{"formula": "Al0.5In0.5P/In0.1875Al0.8125P0.875Sb0.125 heterojunction, pseudomorphic on GaAs(110)", "xc": "ML-HSE06 with spin–orbit coupling", "remark": "this method failed a lab check", "conduction band lineup (In0.1875Al0.8125P0.875Sb0.125 measured from In0.5Al0.5P) [eV]": -0.13}
{"formula": "InSb0.375As0.625/In0.625Ga0.375As0.8125P0.1875 heterojunction, pseudomorphic on InP(001)", "xc": "ML-HSE06 with spin–orbit coupling", "remark": "this method failed a lab check", "conduction band lineup (In0.625Ga0.375As0.8125P0.1875 measured from InAs0.625Sb0.375) [eV]": 0.00}
{"formula": "In0.25Al0.3125Ga0.4375As/Al0.4375Ga0.5625As0.8125P0.1875 heterojunction, pseudomorphic on GaAs(001)", "xc": "ML-HSE06 with spin–orbit coupling", "remark": "this method failed a lab check", "conduction band lineup (Al0.4375Ga0.5625As0.8125P0.1875 measured from In0.25Al0.3125Ga0.4375As) [eV]": 0.21}
{"formula": "GaSb/Al0.125In0.875As heterojunction, pseudomorphic on InP(001)", "xc": "ML-HSE06 with spin–orbit coupling", "remark": "this method failed a lab check", "conduction band lineup (In0.875Al0.125As measured from GaSb) [eV]": -0.87}
{"formula": "GaAs0.875P0.125/GaAs0.5Sb0.5 on GaAs(001)", "xc": "ML-HSE06 with spin–orbit coupling", "remark": "this method failed a lab check", "conduction band lineup (GaAs0.5Sb0.5 measured from GaAs0.875P0.125) [eV]": 0.13}
{"formula": "Ge/Al0.6875In0.3125As heterojunction, pseudomorphic on In0.03Al0.97P(110)", "xc": "ML-HSE06 with spin–orbit coupling", "remark": "this method failed a lab check", "conduction band lineup (In0.3125Al0.6875As measured from Ge) [eV]": -0.18}
{"formula": "In0.1875Al0.625Ga0.1875As/GaAs0.625P0.375 on GaAs(001)", "xc": "ML-HSE06 with spin–orbit coupling", "remark": "this method failed a lab check", "conduction band lineup (GaAs0.625P0.375 measured from In0.1875Al0.625Ga0.1875As) [eV]": -0.04}
{"formula": "Ga0.25In0.75As/Al0.625In0.375P heterojunction, pseudomorphic on AlSb(001)", "xc": "ML-HSE06 with spin–orbit coupling", "remark": "this method failed a lab check", "conduction band lineup (In0.375Al0.625P measured from In0.75Ga0.25As) [eV]": 0.71}